At the ML model of a dielectric-dependent hybrid + spin-orbit coupling level, LaAl0.5In0.5O3/KNbO3 on KNbO3(001) (remark: this method failed a lab check) shows a valence band step from KNbO3 to LaAl0.5In0.5O3 of -0.18 eV.

According to an ML model of a dielectric-dependent hybrid + spin-orbit coupling, the junction between LaScO3 and SrHfO3 on LaInO3(001) (remark: this method failed a lab check) has a valence band step from SrHfO3 to LaScO3 of 0.52 eV.

According to an ML model of a dielectric-dependent hybrid + spin-orbit coupling, the junction between β-Al0.25In0.25Ga1.5O3 and β-AlIn0.25Ga0.75O3 on β-Ga2O3(010) (remark: this method failed a lab check) has a valence band step from β-AlIn0.25Ga0.75O3 to β-Al0.25In0.25Ga1.5O3 of 0.09 eV.

At the ML model of a dielectric-dependent hybrid + spin-orbit coupling level, the junction between CaZrO3 and NaSbO3 on AgTaO3(001) (remark: this method failed a lab check) shows a valence band step from NaSbO3 to CaZrO3 of 0.41 eV.

At the ML model of a dielectric-dependent hybrid + spin-orbit coupling level, the junction between β-Al1.5In0.5O3 and β-AlIn0.25Ga0.75O3 on β-Al0.75Ga1.25O3(010) (remark: this method failed a lab check) shows a valence band step from β-AlIn0.25Ga0.75O3 to β-Al1.5In0.5O3 of -0.14 eV.

According to an ML model of a dielectric-dependent hybrid + spin-orbit coupling, the junction between β-Al0.75In0.5Ga0.75O3 and β-Ga2O3 on β-Al0.25In0.25Ga1.5O3(001) (remark: this method failed a lab check) has a valence band step from β-Ga2O3 to β-Al0.75In0.5Ga0.75O3 of 0.04 eV.

At the ML model of a dielectric-dependent hybrid + spin-orbit coupling level, the junction between YLuO3 and Sr0.5Pb0.5HfO3 on BaSnO3(001) (remark: this method failed a lab check) shows a valence band step from Sr0.5Pb0.5HfO3 to YLuO3 of -0.24 eV.

According to an ML model of a dielectric-dependent hybrid + spin-orbit coupling, the junction between La0.5Bi0.5Al0.75Sc0.25O3 and PbSn0.25Ti0.75O3 on LaGaO3(001) (remark: this method failed a lab check) has a valence band step from PbSn0.25Ti0.75O3 to La0.5Bi0.5Al0.75Sc0.25O3 of -0.73 eV.

According to an ML model of a dielectric-dependent hybrid + spin-orbit coupling, β-Ga2O3/β-Al0.25Ga1.75O3 on β-Al1.25Ga0.75O3(010) (remark: this method failed a lab check) has a valence band step from β-Al0.25Ga1.75O3 to β-Ga2O3 of -0.02 eV.

According to an ML model of a dielectric-dependent hybrid + spin-orbit coupling, the junction between BaSnO3 and LaScO3 on PbSnO3(001) (remark: this method failed a lab check) has a valence band step from LaScO3 to BaSnO3 of -0.56 eV.

At the ML model of a dielectric-dependent hybrid + spin-orbit coupling level, the junction between KTaO3 and NaTaO3 on KTa0.75Nb0.25O3(001) (remark: this method failed a lab check) shows a valence band step from NaTaO3 to KTaO3 of -0.02 eV.

At the ML model of a dielectric-dependent hybrid + spin-orbit coupling level, BaTiO3/LaGa0.5Y0.5O3 on KTaO3(001) (remark: this method failed a lab check) shows a valence band step from LaGa0.5Y0.5O3 to BaTiO3 of 0.35 eV.

According to an ML model of a dielectric-dependent hybrid + spin-orbit coupling, β-AlIn0.5Ga0.5O3/β-Al1.5In0.25Ga0.25O3 on β-Ga2O3(010) (remark: this method failed a lab check) has a valence band step from β-Al1.5In0.25Ga0.25O3 to β-AlIn0.5Ga0.5O3 of 0.13 eV.

At the ML model of a dielectric-dependent hybrid + spin-orbit coupling level, the junction between PbTiO3 and AgNbO3 on K0.5Na0.5Nb0.5Sb0.5O3(001) (remark: this method failed a lab check) shows a valence band step from AgNbO3 to PbTiO3 of 0.31 eV.

At the ML model of a dielectric-dependent hybrid + spin-orbit coupling level, the junction between Ba0.5Pb0.5TiO3 and SrSnO3 on KTaO3(001) (remark: this method failed a lab check) shows a valence band step from SrSnO3 to Ba0.5Pb0.5TiO3 of 1.57 eV.

According to an ML model of a dielectric-dependent hybrid + spin-orbit coupling, β-Al1.5Ga0.5O3/β-Ga2O3 on β-AlGaO3(001) (remark: this method failed a lab check) has a valence band step from β-Ga2O3 to β-Al1.5Ga0.5O3 of -0.29 eV.